Approximate values from a learned model for real and hypothetical materials

Cr(110)/CaF2(110) stack; ML-r2SCAN+rVV10 with HSE06 band edges; n-SBH 3.27 eV
In0.5Al0.125Ga0.375P/In0.6875Ga0.3125P heterojunction (substrate: InP(001)); ML-HSE06+SOC (remark: this method failed a lab check); VBM of In0.5Al0.125Ga0.375P relative to In0.6875Ga0.3125P 0.00 eV
tetragonal Hf3I2Br4 (P4/ncc); ML-r2SCAN+rVV10; mh* 1.14 mₑ
AuCu3-type TmIn3(110)/hexagonal AlN(11-20) junction; ML-r2SCAN+rVV10 (remark: this method failed a lab check); ideal work of separation (W_sep) 1.57 J m⁻²
monoclinic NiSn2TiO6 (C2/c); ML-DFT (r2SCAN); E_f -1.96 eV/atom
amorphous SiO2-HfO2 (30 mol% HfO2, balance SiO2); ML-r2SCAN+rVV10 (remark: a learned potential made the glass); formation energy E_f -3.15 eV/atom
monoclinic AgTiTe3 (P21/m), (001)-oriented surface; ML-r2SCAN+rVV10; surface energy σ 0.25 J m⁻²
tetragonal BaSr4Au2O8 (I4/mmm), H interstitial defect; ML-r2SCAN with HSE06 band edges (remark: further charges may be stable); ε(0/1+) − Ev 2.07 eV
P63/mmc Sm(0001) on Pnma YScO3(110); ML-r2SCAN+rVV10 (remark: this method failed a lab check); ideal work of separation (W_sep) 1.84 J m⁻²
tetragonal CsMgAs (P4/nmm); ML-HSEsol (remark: without LO-TO splitting); highest phonon wavenumber at q = 0 (without LO–TO splitting) 288 cm^-1
monoclinic Y4PtAsS2 (P2/m), (001)-oriented surface; ML-DFT (r2SCAN); E_vac − EF 3.89 eV
tetragonal CaAl2ThO6 (P4/nbm), (100)-oriented surface; ML-DFT (r2SCAN); surface energy σ 1.61 J m⁻²
Im-3m Nb(110) on P63/mmc Zr2InN(0001), fit 2; ML-r2SCAN+rVV10 (remark: this method failed a lab check); ideal work of separation (W_sep) 4.21 J m⁻²
AgHg2AlTe4 (I-42m), Li on Hg's site; ML-hybrid DFT (HSE06) (remark: further charges may be stable); ε(1-/0) − Ev 0.03 eV
amorphous Se42S30Al15Ga13; ML-r2SCAN+D3 (remark: a learned potential made the glass); energy of formation -0.49 eV/atom
amorphous SiO2/Ta2O5-doped SrO (5.1 mol% SiO2 and 1.5 mol% Ta2O5); ML-r2SCAN with HSE06's shift (remark: a learned potential made the glass; this method failed a lab check); estimated Tauc bandgap Eg 3.91 eV
YRh2B2 (I4/mmm), neutral Y vacancy, Y-rich; ML-DFT (r2SCAN); ΔEf 4.10 eV
Pnma NiSi(111) on Pnma SrHfO3(010), fit 2; ML-r2SCAN+rVV10 with HSE06 band edges (remark: this method failed a lab check); n-SBH 2.17 eV
Ga(010) on LiNbO3(11−20) (lithium niobate structure); ML-r2SCAN+rVV10 (remark: this method failed a lab check); separation work 0.76 J m⁻²
NiTe2–ML BiOCl interface; ML-r2SCAN+rVV10 with HSE06 band edges (remark: this method failed a lab check); n-SBH -0.01 eV
orthorhombic BaSc2Te4 (Pnma), H interstitial defect, at the chemical potential limit most favorable to the defect; ML-r2SCAN+rVV10 with HSE06 band edges (remark: further charges may be stable); formation energy ΔEf with the Fermi level at the center of the bandgap 1.80 eV
tetragonal Sn2GaAlTe4 (I-4); ML-r2SCAN+rVV10; κL (avg., isotopically pure, 300 K, r2SCAN-BTE) 1.57 W/m-K
Sc(0001)–ML BiOI interface; ML-r2SCAN+rVV10 with HSE06 band edges (remark: this method failed a lab check); n-SBH -0.79 eV
monoclinic Rb3Ba2NbO6 (C2/m); ML-DFT (r2SCAN); clamped-ion permittivity ε∞ computed with the r2SCAN functional 3.65